Surrogate-model predictions for real and hypothetical materials (not simulated directly).

With ML-HSE06, we obtain for Ra on F's site in RaSeF in C2/m (remark: further charges may be stable) a (0/1-) thermodynamic transition level above the valence band edge of 1.92 eV.

With ML-r²SCAN with HSE06's shift, we obtain for amorphous Al73Co23Zr4 oxide (remark: a learned potential made the glass; this method failed a lab check) an estimated Tauc bandgap E$_g$ of 4.34 eV.

With ML-r2SCAN, we obtain for TaMnGe in P-62m a formation energy from the elements of -0.31 eV per atom.

With ML-r²SCAN+rVV10, we obtain for non-crystalline Sb$_{12}$Te$_{60}$S$_{28}$ (at.%) (remark: a learned potential made the glass) a Young's modulus (Y) of 18.9 GPa.

With ML-r2SCAN, we obtain for C14H6N4O7 in Cm a m$_h$* of 6.7 m_0.

With ML-r²SCAN+U and HSE06, we obtain for triclinic HgSn$_4$Co$_2$TeO$_{12}$ in P1 an ion-clamped dielectric constant of 4.44.

Calculations on In0.0625Ga0.9375N/In0.3125Al0.1875Ga0.5N on GaN(0001) with ML-HSE06 + spin-orbit coupling (remark: this method failed a lab check) yield a conduction band offset E$_c$(second layer) − E$_c$(first layer) of -0.44 eV.

Calculations on hexagonal TiSi$_6$C$_7$ in P6$_3$ with ML-HSE06 yield an estimated electronic band gap of 2.36 eV.

Calculations on MgCrCN in R3m with ML-HSE06 yield an estimated electronic band gap of 0.00 eV.

With ML-r2SCAN, we obtain for Nb5Ge4 in Cm a shear modulus μ of 82 GPa.

Calculations on HfV(PO4)3 in R-3 with ML-HSE06 yield an estimated electronic band gap of 2.86 eV.

With ML-r²SCAN+rVV10 with HSE06 band edges, we obtain for aluminum antimonide (110) covered by Cu$_2$HgSiTe$_4$(103), lattice match 2 a valence band offset E$_v$(film) − E$_v$(substrate) of 0.13 eV.

With ML-r2SCAN, we obtain for rhombohedral RhCo$_{18}$Cr$_5$Mg$_3$La$_{24}$ in R$\bar{3}$ a plasma energy ħω_p of 1.47 eV.

Calculations on monolayer SnSe2 on Sn(100) with ML-r²SCAN+rVV10 yield an unrelaxed interfacial cleavage energy of 0.70 J m⁻².

Calculations on BaAgCuGeSe₄ in I-4, No. 82 with ML-r²SCAN+rVV10 yield a compression modulus of 48.9 GPa.

Calculations on tetragonal Ga$_4$V$_5$(103) in I4/mmm with ML-r2SCAN yield a surface energy γ of 1.94 J m⁻².

With ML-r²SCAN+U and HSE06, we obtain for triclinic CrNiNbO$_5$ in P$\bar{1}$ a static dielectric constant κ of 17.2.

With ML-r2SCAN, we obtain for crystalline Ir3MoC4 on amorphous ZrO2 (remark: a learned potential made the glass; this method failed a lab check) an EWF of 4.46 eV.

With ML-RPBE, we obtain for tetragonal CaCdO$_2$(102) in I$\bar{4}$2d an E$_{ads}$(H) from RPBE of -0.32 eV.

Calculations on triclinic CH$_4$O$_7$P$_2$Pu in P$\bar{1}$ with ML-r²SCAN+rVV10 yield a conduction-band effective mass of 29 m_0.

With ML-r²SCAN+rVV10, we obtain for triclinic C$_{18}$H$_{28}$N$_2$O$_9$ in P1 a m$_h$* of 11.8 m_0.

With ML-HSE06 + spin-orbit coupling, we obtain for the InGaP (75% In)–In$_{0.4375}$Al$_{0.0625}$Ga$_{0.5}$P heterointerface (substrate: GaP(001)) (remark: this method failed a lab check) a valence band offset E$_v$(first layer) − E$_v$(second layer) of 0.15 eV.

Calculations on Y4In2O9 in Fddd with ML-r2SCAN yield a formation energy from the elements of -3.14 eV per atom.

With ML-r²SCAN+rVV10, we obtain for the tungsten(110)/fluorite-structured cobalt disilicide (111) interface (remark: this method failed a lab check) a work of separation of 4.57 J m⁻².

With ML-r²SCAN+rVV10 with HSE06 band edges, we obtain for a Hf$_2$Te(001) contact on hexagonal cadmium sulfide (10$\bar{1}$0) (remark: this method failed a lab check) an n-type barrier height of 0.07 eV.

Calculations on Sc2Pd3In2 in R-3m with ML-optB86b-vdW yield an estimated electronic band gap of 0.00 eV.

Calculations on F-43m CuBr(110) on P4mm PbTiO3(100) with ML-r²SCAN+rVV10 with HSE06 band edges yield a valence band offset E$_v$(film) − E$_v$(substrate) of 1.06 eV.

With ML-r2SCAN, we obtain for orthorhombic Rh$_7$Pt$_{17}$Pd$_4$Ni$_2$La$_{28}$ in Cmmm an estimated electronic band gap of 0.00 eV.

Calculations on NbIr on Ga2AsP(001) with ML-r2SCAN yield a specific interfacial energy of 0.89 J m⁻².

With ML-r2SCAN, we obtain for the (11-23) surface of VAg2Sn2Pd2Au18 in R3 a surface energy γ of 0.92 J m⁻².

Calculations on an aluminum atom occupying a zinc lattice site in triclinic TaZnO$_3$F in P$\bar{1}$ with ML-HSE06 (remark: further charges may be stable) yield a (1+/0) thermodynamic transition level above the valence band edge of 5.04 eV.

Calculations on the zirconia/crystalline trinickel aluminide interface, with 2 interfacial O atoms per nm² with ML-r2SCAN (remark: a learned potential made the glass; this method failed a lab check) yield an EWF of 4.40 eV.